Properties predicted by machine learning for known or invented materials (not first-principles results):

ML-r²SCAN+rVV10 with HSE06 band edges predicts that the Ti₃AlC(100) (Pm3̄m)/CuInSe₂(110) (I4̄2d) contact (remark: this method failed a lab check) has an n-SBH of -0.21 eV.

ML-DFT-r2SCAN gives trigonal Al₂CaC₂ (space group P3̄m1) an εs of 17.4.

ML-r²SCAN with HSE06's shift predicts that amorphous Hf89Al11 oxide (remark: a learned potential made the glass; this method failed a lab check) has an estimated E_Tauc of 5.52 eV.

ML-DFT-r2SCAN predicts that Nb4Rh17Te4 (space group Cm) has an estimated band-gap energy of 0.00 eV.

ML-DFT-r2SCAN gives amorphous ZrO₂ covered by crystalline Si₃Cu, interfacial oxygen 7 nm⁻² (remark: a learned potential made the glass; this method failed a lab check) an effective work function (EWF) of 3.87 eV.

ML-DFT-r2SCAN predicts that hexagonal CuMgGe (space group P6̄2m) has a ħω_p of 5.44 eV.

an ML model of the study of adsorption in HSE06 (starting from r²SCAN's structures) predicts that the (0001) surface of Ag5Cl (space group P-3m1) has a CO adsorption energy (HSE06) of -0.09 eV.

ML-r²SCAN+rVV10 with HSE06 band edges predicts that GeAsSe(001) (Pnna) on a MoS₂(0001) (R3m) substrate has a valence band lineup (GeAsSe measured from MoS₂) of -0.43 eV.

ML-DFT-r2SCAN gives monoclinic HgNi₂SiTe₂S₂ (space group C2) a valence-band hole effective mass of 1.06 m₀.

ML-r²SCAN with HSE06's shift gives a-Y₁₄.₆Ta₈.₈Al₇.₇B₅.₅O₆₃.₅ (remark: a learned potential made the glass; this method failed a lab check) an estimated E_Tauc of 5.17 eV.

ML-DFT-HSE06 predicts that CeZr6Sn16BrO48 (space group P3) has an estimated band-gap energy of 2.00 eV.

ML-DFT-r2SCAN predicts that rhombohedral GeTaN₃ (space group R3̄m) has an estimated band-gap energy of 1.07 eV.

an ML model of the study of a defect (r²SCAN+rVV10, against HSE06's band edges) gives Br_Se in monoclinic C₆H₄B₂N₂SeCl₆ (space group C2/c) (remark: further charges may be stable) a defect formation energy at mid-gap under the most favorable growth conditions of 1.82 eV.

ML-DFT-r2SCAN gives Ni/Ca site exchange in hexagonal Ni₃CaSi₂ (space group P6/mmm) (charge: 0) a close anti-site pair energy of 3.81 eV.

ML-DFT-r2SCAN gives Zr5AgHg2 (space group I4/mmm) a ħω_p of 3.50 eV.

ML-DFT-r2SCAN predicts that amorphous Sr70Y23Ca7 oxynitride with 31% N (remark: a learned potential made the glass) has a total dielectric constant (electronic + ionic) of 16.7.

ML-DFT-r2SCAN predicts that amorphous SiO₂ covered by TiSb (remark: a learned potential made the glass) has an unrelaxed Wad of 0.26 J m⁻².

ML-r²SCAN+rVV10 predicts that the (110) surface of AgBi2SbS5 (space group Cmc21) has an IP of 5.33 eV.

ML-r²SCAN, quasi-harmonic to first order predicts that ScRh4 (space group I4/m) has a r²SCAN orientation-averaged coefficient of linear thermal expansion at 300 K of 8.9 ×10⁻⁶ K⁻¹.

ML-r²SCAN+rVV10 with HSE06 band edges gives a NiAl(110) coating on CeO₂(111) an n-SBH of 0.73 eV.

ML-DFT-r2SCAN gives orthorhombic RhBaP (space group Cmce) a G of 29.5 GPa.

ML-DFT-r2SCAN predicts that triclinic Ir₈Na₉O₂₄ (space group P1̄) has a G of 39.7 GPa.

ML-DFT-r2SCAN gives triclinic Cu₄Y₄CaSr₃Se₁₂ (space group P1) an electronic part of the relative permittivity (εel) of 7.01.

ML-r²SCAN+U predicts that rhombohedral Co₉Ba₂O₁₄ (space group R3̄) has a G of 62 GPa.